Compound & Symmetry & System & Method & Remark & Result \\
\hline
GaAs/AlAs0.9375P0.0625 on GaP(001) & - & - & ML-HSE06 + SOC & this method failed a lab check & valence band offset E_v(first layer) − E_v(second layer) 0.66 eV \\
CdZnTe₂(001) covered by YNi₅ & - & - & ML-r2SCAN with HSE06 band edges & this method failed a lab check & n-type Schottky barrier height 0.53 eV \\
AlₓGa₁₋ₓN (x = 0.3125)/In₀.₁₈₇₅Al₀.₁₂₅Ga₀.₆₈₇₅N (substrate: GaN(0001)) & - & - & ML-HSE06 + SOC & this method failed a lab check & conduction band offset E_c(second layer) − E_c(first layer) -0.73 eV \\
half-Heusler MgCuSn & - & - & ML-DFT (r2SCAN) & - & bulk resistivity at room temperature 5.5 uOhm cm \\
La₃AlGa₉AgIr₂ & P6̄m2 & - & ML-DFT (r2SCAN) & - & bulk modulus K 95 GPa \\
SiGe(001) covered by Ni₄B₃ & - & - & ML-r2SCAN with HSE06 band edges & this method failed a lab check & n-type Schottky barrier height 0.68 eV \\
barium gallate (BaGa₂O₄) & P6₃22 & substitutional Mn impurity at the Ga site, in the growth that favours it most & ML-r2SCAN with HSE06 band edges & further charges may be stable & defect formation energy E^f for a mid-gap Fermi level 0.66 eV \\
orthorhombic LaYO₃(001)/4H SiC(101̄0) interface & - & - & ML-r2SCAN+rVV10 with HSE06 band edges & - & valence band offset E_v(film) − E_v(substrate) -2.17 eV \\
1L-antimonene supported on PdBi₂ & - & - & ML-r2SCAN+rVV10 & - & unrelaxed separation energy per unit area 0.35 J m⁻² \\
LaScAl₄ & R3̄m & - & ML-DFT (r2SCAN) & - & ħω_p 3.42 eV \\
LaSc₅Zn₆ & Immm & - & ML-DFT (r2SCAN) & - & ħω_p 3.22 eV \\
silver gallate (AgGaO₂) & I4̄2d & - & ML-DFT (r2SCAN) & - & static ε_r 11.4 \\
(110)-oriented ReGe₂ surface & I4/mmm & - & ML-DFT (r2SCAN) & - & work function φ 4.55 eV \\
RbHCl₂ & C2/m & - & ML-r2SCANh & - & high-frequency dielectric constant 2.26 \\
β-(InₓGa₁₋ₓ)₂O₃ (x = 0.125)/β-AlGaO₃ (substrate: β-Al₁.₂₅Ga₀.₇₅O₃(001)) & - & - & an ML model of a dielectric-dependent hybrid + SOC & this method failed a lab check & conduction band offset E_c(second layer) − E_c(first layer) 1.27 eV \\
(112̄0)-oriented Nb₆Fe₇ surface & P6̄m2 & - & ML-DFT (r2SCAN) & - & work function φ 4.05 eV \\
glassy Mg₀.₈₉Ti₀.₁₁O₁.₁₁ & - & - & an ML model of a learned potential & - & density 3.16 g/cm3 \\
C₁₀H₂₂N₂O & P1̄ & - & ML-hybrid DFT (HSE06) & - & high-frequency dielectric constant 2.38 \\
glassy Si₀.₅₆Y₀.₄₄OxNy (N/(N+O) = 0.27) & - & - & ML-DFT (r2SCAN) & a learned potential made the glass & predicted E_gap (incl. tail states) 3.64 eV \\
YSc & Pmma & - & ML-DFT (r2SCAN) & - & E_form 0.04 eV atom⁻¹ \\
Ni3IrO5 & Pm & - & ML-r2SCAN+U & - & ħω_p 1.26 eV \\
AuGa2 on H-terminated diamond(110) & - & - & ML-DFT (r2SCAN) & - & interface energy -0.20 J m⁻² \\
1L-ZrS₂ supported on TiN(110) & - & - & ML-r2SCAN+rVV10 with HSE06 band edges & this method failed a lab check & n-type Schottky barrier height 0.32 eV \\
cubic FeCo(110)/tetragonal Cu₂ZnGeSe₄(001) & - & - & ML-r2SCAN+rVV10 & this method failed a lab check & ideal work of separation 1.70 J m⁻² \\